Machine-learning estimates, not calculations

Calculations on C at a site normally held by In directly beside P on the In sublattice in zinc-blende InP with surrogate HSE06 yield a binding energy with the Fermi level at mid-gap of 0.23 eV.

With ML-predicted HSE06, we obtain for K substituting for Ga and the O interstitial on neighbouring sites in beta-Ga2O3 (C2/m) a binding energy of the pair in charge state -1 of 1.55 eV.

With ML-HSE06, we obtain for a complex of interstitial O and the Ba_Si substitutional defect at nearest-neighbour separation in α-quartz SiO2 a binding energy of the neutral pair of 2.65 eV.

With ML-estimated HSE06, we obtain for interstitial Co next to interstitial Cu in silicon an energy released by the reaction Co_i(+1) + Cu_i(0) → Co_i–Cu_i(+1) of 0.29 eV.